These calculated values have been blurred a little, so none is exact

We ran approximate HSE06 hybrid DFT on the point defect La<sub>Hf</sub> in monoclinic HfO<sub>2</sub> (P2<sub>1</sub>/c, no. 14) (remark: the host may rearrange around La_Hf(+1)) and found that its (0/+1) thermodynamic transition level above the valence band edge is 0.35 eV.

When a nearest-neighbor O<sub>i</sub>–Si<sub>Al</sub> pair in corundum (Al<sub>2</sub>O<sub>3</sub>) is calculated with approximate HSE06 hybrid DFT, the (-3/-1) thermodynamic transition level above the valence band edge is 6.95 eV.

When Sr on Hf's site next to a vacancy of O in HfZrO4 (Pc) (an ordered alloy) is calculated with approximate HSE06 hybrid DFT, the (-1/0) thermodynamic transition level above the valence band edge is 4.32 eV.